Surrogate-model predictions

baddeleyite-type HfO2, C at a Hf site next to interstitial Li by ML-HSE06 (remark: shallow levels aren't counted) => transition level for -3/-5 relative to the VBM 5.5 eV
monoclinic Ga2O3, Si in place of one O atom paired with a H atom at an interstitial site by ML-predicted HSE06 (remark: shallow levels aren't counted) => transition level above valence band (+1/-1) 2.94 eV
4H-SiC, complex of Al at a Si site and a Zn atom occupying a Si site by ML-estimated HSE06 (remark: shallow levels aren't counted) => transition level for -2/-3 relative to the VBM 1.69 eV
baddeleyite (ZrO2), Mg on Zr's site next to Se on O's site by estimated HSE06 (remark: shallow levels aren't counted) => location of ε(+4/+2) above the valence band edge 0.88 eV
Si (elemental silicon), vanadium interstitial defect neighboring a platinum substitutional by ML-predicted HSE06 (remark: shallow levels aren't counted) => ε(1+/2+) − Ev 0.04 eV
corundum (Al2O3), nearest-neighbor pair of Ti replacing an Al atom and Sr on the Al site by ML-HSE06 (remark: shallow levels aren't counted) => +1/0 thermodynamic level (from VBM) 0.78 eV